Machine-learning estimates, not calculations

At the estimated r2SCAN+rVV10 level, a PdTe(0001)/SrGd₂O₄(100) stack (remark: this method failed a lab check: work of separation) shows a work of separation of 1 J/m².
According to estimated r2SCAN+rVV10, a BeS(111)B/RbYS₂(0001) stack has a work of separation of 0.3 J/m².
According to estimated r2SCAN+rVV10, a Ti₂O₃(011̄2)/BaSrTi₂O₆(100) [perovskite (110)] stack (remark: this method failed a lab check: work of separation) has a work of separation of 1.5 J/m².
At the estimated r2SCAN+rVV10 level, a PtTe₂(0001)/GeS(100) stack (remark: this method failed a lab check: work of separation) shows a work of separation of 0.4 J/m².
At the estimated r2SCAN+rVV10 level, a Gd₂BiO₂(001)/PdCoO₂(0001) stack shows a work of separation of 5.5 J/m².
At the estimated r2SCAN+rVV10 level, a MgAl₂O₄(110)/LaTaO₄(100) stack shows a work of separation of 1.5 J/m².
According to estimated r2SCAN+rVV10, P42/mnm MgF2(101) on P21 Te2O5(100) has a work of separation of 1.1 J/m².
According to estimated r2SCAN+rVV10, a ZrSiS(001)/LiAlSi(110) stack (remark: this method failed a lab check: work of separation) has a work of separation of 0.5 J/m².